Predictions of a model fitted to DFT for materials that may not exist.

Task: estimate the ML-r2SCAN+rVV10 result for Mn₃Rb₂S₄ in Ibam.
Answer: average phonon frequency ⟨ω⟩ 174 cm-1

Task: estimate the ML-r2SCAN result for HfSe₈Ti₄ in R3̄m.
Answer: average phonon frequency ⟨ω⟩ 159 cm-1

Task: estimate the ML-r2SCAN+rVV10 result for As₁₃Be₁₅K₈Li₄Sb in Cc.
Answer: average phonon frequency ⟨ω⟩ 277 cm-1

Task: estimate the ML-r2SCAN+rVV10 result for CdGeLi₂Se₂Te₂ in C2.
Answer: average phonon frequency ⟨ω⟩ 166 cm-1

Task: estimate the ML-r2SCAN result for AlGaRuTa in F4̄3m.
Answer: average phonon frequency ⟨ω⟩ 186 cm-1

Q: What does ML-r2SCAN give for ScTa₂ in P4₂/mnm?
A: The average phonon frequency ⟨ω⟩ is 144 cm-1.

Task: estimate the ML-r2SCAN result for Be₃Cu₂Hg₅Se₁₀ in P4̄m2.
Answer: average phonon frequency ⟨ω⟩ 165 cm-1

Task: estimate the ML-r2SCAN result for NbTa₃TiV₃ in Pmma.
Answer: average phonon frequency ⟨ω⟩ 162 cm-1

Task: estimate the ML-r2SCAN result for BaGe₃Ir in I4mm.
Answer: average phonon frequency ⟨ω⟩ 132 cm-1

Q: What does ML-r2SCAN give for AuGd₃O₆ in P1̄?
A: The average phonon frequency ⟨ω⟩ is 301 cm-1.

Q: What does ML-r2SCAN+rVV10 give for AgHfScSe₄ in Imma?
A: The average phonon frequency ⟨ω⟩ is 141 cm-1.

Task: estimate the ML-r2SCAN result for AsPSiZn in I2₁2₁2₁.
Answer: average phonon frequency ⟨ω⟩ 250 cm-1

Q: What does ML-r2SCAN give for NpPd₃S₄ in Pm3̄n?
A: The average phonon frequency ⟨ω⟩ is 196 cm-1.

Task: estimate the ML-r2SCAN+rVV10 result for Ba₆Ga₅N₅Sn₅Sr₄ in P2₁/m.
Answer: average phonon frequency ⟨ω⟩ 165 cm-1

Q: What does ML-r2SCAN give for Al₇InNa₈O₁₆ in Ia3̄d?
A: The average phonon frequency ⟨ω⟩ is 391 cm-1.

Q: What does ML-r2SCAN give for Ba4La2ZrBeS12 in Cc?
A: The average phonon frequency ⟨ω⟩ is 185 cm-1.

Task: estimate the ML-r2SCAN+rVV10 result for SnTe₂ in I4̄2d.
Answer: average phonon frequency ⟨ω⟩ 100 cm-1

Task: estimate the ML-r2SCAN+rVV10 result for PbS₄Sr₃ in I4/mmm.
Answer: average phonon frequency ⟨ω⟩ 147 cm-1

Q: What does ML-r2SCAN+rVV10 give for AsCdGeP in R3m?
A: The average phonon frequency ⟨ω⟩ is 183 cm-1.

Q: What does ML-r2SCAN give for Ga₄S₉Sn₂ in C2/m?
A: The average phonon frequency ⟨ω⟩ is 205 cm-1.

Q: What does ML-r2SCAN give for Ba5Cu2O8 in I4/mmm?
A: The average phonon frequency ⟨ω⟩ is 250 cm-1.

Q: What does ML-r2SCAN give for In₄O₅ in P4₂/nmc?
A: The average phonon frequency ⟨ω⟩ is 285 cm-1.

Q: What does ML-r2SCAN give for AsCdPSn in I2₁2₁2₁?
A: The average phonon frequency ⟨ω⟩ is 169 cm-1.

Task: estimate the ML-r2SCAN result for K2Hg2O3 in P21/c.
Answer: average phonon frequency ⟨ω⟩ 209 cm-1